All values below are estimates from a machine-learned model of what the named method would give, not calculations or measurements. Some random noise has been added.

For the binding energy (positive if they attract) (between neutral defects) of a defect pair of an Al-on-Sn substitution and a N-on-O substitution in rutile tin dioxide, estimated HSE06 yields about -0.1 eV.
Modelling a Li–vacancy defect pair (Li_i–v_B) in cubic boron arsenide with estimated HSE06, one finds that the pairing energy (neutral defects, isolated defects minus complex) is 2.5 eV.
The estimated HSE06 prediction for the pair binding energy (neutral pair from neutral constituents, positive if bound) of the Ag_Ge-Sr_Ge complex in zinc-blende SiGe (No. 216, an ordered alloy) is about 1.13 eV.
For reference, the estimated r2SCAN film-substrate work of separation (including relaxation, with the impurity remaining on the surface where it is more stable) for thortveitite-type Y2Si2O7 (110) coated with Mo (110), with H at 5.0 atoms per nm² at the boundary (remark: not checked against measurements) is about 0.66 J m-2.
The binding energy (positive if they attract) (between neutral defects) for interstitial Ni complexed with interstitial Pt in zincblende Si0.5Ge0.5 (F-43m, ordered alloy), according to estimated HSE06, is about 1.05 eV.
Density functional theory with estimated r2SCAN puts the relaxed work of separation (cost per unit area of detaching the film, with the impurity on the more favourable face) for an overlayer of Ag (111) on B-type pentoxide-type Ta2O5 (100) with 8.4e14 O atoms per square centimetre at the buried interface (remark: not checked against measurements) at about 0.57 J m-2.
In estimated HSE06, the binding energy (positive if they attract) (between neutral defects) associated with a P vacancy paired with vanadium on the In site in indium phosphide (InP) is 0.7 eV.
Turning to the N_i defect in the interfacial region of Dy0.9Si0.1O1.55/SiGe (001) (remark: an idealized interface; a learned potential made the glass), the estimated r2SCAN best-site segregation energy amounts to -0.8 eV.
Note on rock salt-type NbC (110) covered first with S at 0.38 monolayer coverage and then with Au (111) (remark: not checked against measurements): relaxed separation energy per unit area with estimated r2SCAN is 0.3 J m-2.
We report the estimated r2SCAN segregation energy (negative when the best interface site is more stable than a site inside the semiconductor) for one Mg atom in place of a host Si atom where Ru2Si meets SiGe (110) (remark: an idealized interface) as -2.3 eV.
The table lists the estimated HSE06 interstitial binding energy (relative to the existing neutral cluster and a distant neutral interstitial, positive if bound) for diamond-cubic Ge (Fd-3m, No. 227) containing the B interstitial attached to a vacancy whose nearest neighbours include two Se as about 4.2 eV.
The complex binding energy (neutral defects, energy released on pairing) obtained with estimated HSE06 for Re on Si's site next to interstitial Ta in 3C-SiC (F-43m) is 2.81 eV.
For Re (0001) on HfO2 (101) (tetragonal zirconia type) with N at a coverage of 0.57 ML trapped beneath the film (remark: not checked against measurements), the estimated r2SCAN relaxed interfacial work of separation is 1.1 J m-2.
Applied to an extra W atom between lattice sites at the plane of contact between BaGe (relaxed from COD 2311050) and Si (001) (remark: an idealized interface), estimated r2SCAN gives the segregation energy as -0.8 eV.
Here the binding energy of the complex for neutral pair from neutral constituents (energy released on pairing) for the (H_S–W_i) defect complex in 2H-WS2 is given by estimated HSE06 as 1.9 eV.
Entry for vanadium at an interstitial site located at the Si (110)/NiSi2 boundary (remark: an idealized interface): estimated r2SCAN segregation energy (energy change on moving the dopant from inside the semiconductor to its most stable interface site) = -2.5 eV.
